Surrogate-model predictions

HfZrO4 (space group Pc), Be_Hf substitution paired with Cd substituting for Zr, an ordered alloy | ML-predicted HSE06 (remark: shallow levels aren't counted) | (-2/-4) level measured from the valence band maximum: 1.9 eV
zinc-blende ZnTe, S(Te) diffusing via V(Te) carrying total charge -2 | ML-estimated r2SCAN | kinetic barrier to long-range diffusion: 2.13 eV
α-quartz SiO2, Lu at a Si site paired with an extra, interstitial F atom | ML-estimated HSE06 (remark: shallow levels aren't counted) | -1/-2 level relative to the VBM: 3.5 eV
diamond cubic Si (space group Fd-3m), nearest-neighbour pair of the Pd-on-Si substitution and the Sb-on-Si substitution | estimated HSE06 | neutral-state association energy: 0.85 eV
monoclinic ZrO2 (space group P21/c), Ga on Zr's site next to interstitial Na | ML-estimated HSE06 | binding energy (positive if they attract) (Ga_Zr(+1) + Na_i(+1) → Ga_Zr–Na_i(+2)): 0.47 eV
β-silicon nitride, complex formed by a vacant N site and vanadium in an interstitial position | estimated HSE | E$_{bind}$ for E$_F$ at the CBM (isolated defects minus complex): 2.34 eV
bulk hexagonal BN, nearest-neighbour pair of Cu on the B sublattice and one K atom in an interstitial position | ML-HSE06 (remark: shallow levels aren't counted) | transition level above valence band (+1/0): 0.63 eV
InGaAs2, interstitial Be carrying total charge 0, ordered zinc-blende | ML-r2SCAN | migration enthalpy: 0.88 eV
monoclinic HfO2 (space group P21/c), Fe_Hf-W_Hf complex | surrogate HSE06 | stabilization energy of the pair in Fe_Hf(-1) + W_Hf(+2) → Fe_Hf–W_Hf(+1): 0.53 eV
BAs, diffusing Ge interstitials [+4], zinc-blende | ML-r2SCAN | activation energy for migration: 2.75 eV
β-Ga2O3, one Sr atom in place of a host Ga atom paired with a single Li atom replacing Ga at nearest-neighbour distance | surrogate HSE06 (remark: shallow levels aren't counted) | charge transition level (-2/-3) below the conduction band minimum: 1.7 eV
wurtzite ZnO (space group P63mc), C on O's site next to a vacancy of O | estimated HSE06 (remark: shallow levels aren't counted) | +4/+2 level below the conduction band minimum: 2.48 eV